Machine-learning estimates, not calculations

surrogate r2SCAN+rVV10 run on P63/mmc Ti3Al(10-10) on Fm-3m InTe(110) finished: work of separation = 2.3 J/m²
surrogate r2SCAN+rVV10 run on monoclinic Ta6S(001) with a tetragonal Sn(110) overlayer finished: work of separation = 3.49 J/m²
surrogate r2SCAN+rVV10 run on tetragonal VNi3(112) with a face-centered cubic Au(111) overlayer finished: work of separation = 3.36 J/m²
surrogate r2SCAN+rVV10 run on cubic KZnF3(110) with a zircon-type TaBO4(100) overlayer finished: work of separation = 1.81 J/m²
surrogate r2SCAN+rVV10 run on hexagonal Ba4Ta2O9(0001) with a NaCl-type LiI(110) overlayer finished: work of separation = 0.28 J/m²
surrogate r2SCAN+rVV10 run on CaF2-type NiSi2(110) with a tetragonal Ta3B2(100) overlayer finished: work of separation = 3.52 J/m²
surrogate r2SCAN+rVV10 run on body-centered cubic Li(100) with a body-centered cubic K(100) overlayer finished: work of separation = 0.36 J/m²
surrogate r2SCAN+rVV10 run on cubic Mo3Si(110) with a hexagonal Ru(10-11) overlayer finished: work of separation = 5.36 J/m²
surrogate r2SCAN+rVV10 run on Pd(001) on HfO2(001) (tetragonal zirconia structure) (remark: this method failed a lab check: a work of adhesion's change between two substrates) finished: work of separation = 1.3 J/m²
surrogate r2SCAN+rVV10 run on NaCl-type LiI(100) with a cubic TiC(100) overlayer (remark: this method failed a lab check: work of separation) finished: work of separation = 0.32 J/m²
surrogate r2SCAN+rVV10 run on rhombohedral Bi2Te2S(0001) with an A15 Nb3Au(100) overlayer (remark: this method failed a lab check: work of separation) finished: work of separation = 2.01 J/m²
surrogate r2SCAN+rVV10 run on body-centered cubic Nb(110) with a D019 Ti3Al(10-10) overlayer finished: work of separation = 4.02 J/m²
surrogate r2SCAN+rVV10 run on cubic KBr(100) with a tetragonal TiGa3(112) overlayer (remark: this method failed a lab check: work of separation) finished: work of separation = 0.31 J/m²
surrogate r2SCAN+rVV10 run on I4/mmm TiGa3(101) on I4/mcm CuAl2(110) finished: work of separation = 2.47 J/m²
surrogate r2SCAN+rVV10 run on Fm-3m DyH2(110) on Pbcn Mo2C(010) finished: work of separation = 2.81 J/m²
surrogate r2SCAN+rVV10 run on hexagonal MoS2(0001) with a C11b TaNi2(001) overlayer (remark: this method failed a lab check: work of separation) finished: work of separation = 1.6 J/m²
surrogate r2SCAN+rVV10 run on hexagonal Ru(10-11) with a tetragonal TiGa3(101) overlayer finished: work of separation = 4.6 J/m²
surrogate r2SCAN+rVV10 run on cubic Laves phase MgCu2(111) with a cubic NiMnSb(111) overlayer finished: work of separation = 2.83 J/m²
surrogate r2SCAN+rVV10 run on P63/mmc NiSb(10-10) on Im-3m W(110) finished: work of separation = 2.7 J/m²
surrogate r2SCAN+rVV10 run on cubic BaSe(100) with a cubic Cu3NbSe4(110) overlayer finished: work of separation = 0.65 J/m²
surrogate r2SCAN+rVV10 run on α-B6O(01-12) with a B2 TmTl(100) overlayer (remark: this method failed a lab check: work of separation) finished: work of separation = 3.86 J/m²
surrogate r2SCAN+rVV10 run on rhombohedral MoS2(0001) with a CdI2-type PdTe2(0001) overlayer (remark: this method failed a lab check: work of separation) finished: work of separation = 0.31 J/m²
surrogate r2SCAN+rVV10 run on tetragonal Fe2B(101) with a hexagonal Pr(0001) overlayer finished: work of separation = 3.07 J/m²
surrogate r2SCAN+rVV10 run on Cd(0001)/LiGaO2(010) interface (remark: this method failed a lab check: a work of adhesion's change between two substrates) finished: work of separation = 0.66 J/m²
surrogate r2SCAN+rVV10 run on cubic CoSi2(111) with a trigonal TiSe2(0001) overlayer finished: work of separation = 0.57 J/m²
surrogate r2SCAN+rVV10 run on L12 PaIr3(110) with a delafossite PtCoO2(01-12) overlayer finished: work of separation = 2.92 J/m²
surrogate r2SCAN+rVV10 run on P4/mmm FePt(101) on F-43m AlP(100) (remark: this method failed a lab check: work of separation) finished: work of separation = 2.12 J/m²
surrogate r2SCAN+rVV10 run on Im-3m Mo(111) on F-43m SiGe(110) (remark: this method failed a lab check: work of separation) finished: work of separation = 3.93 J/m²
surrogate r2SCAN+rVV10 run on tetragonal YSi2(001) with an AlB2-type YbSi2(11-21) overlayer finished: work of separation = 1.8 J/m²
surrogate r2SCAN+rVV10 run on P-4m2 Si3Ge(112) [diamond structure (110)] on C2/m AlNbO4(20-1) finished: work of separation = 0.8 J/m²
surrogate r2SCAN+rVV10 run on P21212 Pd7Se4(110) on P63/mmc Zr(10-10) finished: work of separation = 4.21 J/m²
surrogate r2SCAN+rVV10 run on tetragonal Sn(100) with a cubic Ti2C(110) overlayer finished: work of separation = 3.45 J/m²